Values estimated by a neural network (not simulated directly):

When hexagonal Eu3Mn13B2 (No. 191) is calculated with ML-r2SCAN, the logarithmic volume derivative of the magnetic moment is 0.6.
When BaTb2O4 (Cmcm) is calculated with ML-r2SCAN (remark: 4f levels left out), the Eg (r2SCAN, no SOC) is 3.2 eV.
We ran ML-r²SCAN+rVV10 on cubic CaYAlCuSe4 (No. 216) and found that its mean atomic volume is 25 Å³/atom.
We ran ML-r2SCAN on CaMgTi2N4 (Cmcm) and found that its average LO phonon energy is 65 meV.
When Na2Ac2TeS3 (P212121) is calculated with ML-r²SCAN+rVV10, the energy separation between the two lowest conduction bands is 0.2 eV.
We ran ML-r2SCAN on monoclinic Cu5S8 (No. 12) and found that its stiffness matrix element C12 is 41 GPa.
We ran ML-r2SCAN on tetragonal Mn2Co2RhAgTe2 (No. 115) and found that its Im ε_inter at ħω = 3 eV is 15.
When hexagonal HgZr4N3 (No. 194) is calculated with ML-r2SCAN, the fraction of daylight transmitted by a 10-nm-thick film is 25 %.